Machine-learning estimates, not calculations

With surrogate r2SCAN+rVV10, we obtain for Pm-3m YAg(110) on Pnma IrGe(101) a work of interfacial separation of 3.07 J/m2.

Calculations on tetragonal NbAs (101)/hexagonal Ta2AlC (0001) with surrogate r2SCAN+rVV10 yield a work of interfacial separation of 4.14 J/m2.

Calculations on cubic NiMnSb (110)/hexagonal K3P (10-10) with surrogate r2SCAN+rVV10 (remark: this method failed a lab check: work of separation) yield a work of interfacial separation of 0.75 J/m2.

With surrogate r2SCAN+rVV10, we obtain for tetragonal AgGaS2 (103)/rhombohedral CuRhO2 (11-20) a work of interfacial separation of 1.47 J/m2.